Estimates from a network trained on simulations (not calculations).

YMg2In3 (Cmmm, #65) by ML-r2SCAN => formation enthalpy -0.37 eV per atom
a-Si0.53Ti0.23Ca0.13B0.11O1.815 by ML-r²SCAN+rVV10 (remark: a learned potential made the glass) => density 2.64 g/cc
LaAuSb(0001) (P3m1, #156) by ML-r2SCAN => work function 3.19 eV
a-Sb0.11P0.2Se0.69 by ML-r2SCAN (remark: a learned potential made the glass) => static relative permittivity 14.5
Ac3NbO6Cl3 (P2_1/m, #11), at 300 K by ML-r2SCAN => lattice thermal conductivity without isotope scattering 2.09 W m⁻¹ K⁻¹
a-Ge0.2Sb0.24Te0.1Se0.46 by an ML model of a learned potential => density 5.01 g/cc
In3Pd2AuS6(100) (P2/c, #13) by ML-r2SCAN => E_surf 0.38 J m-2
CsLaGe2O6 (C2/c, #15) by ML-r2SCAN => total (electronic + ionic) dielectric constant 10.0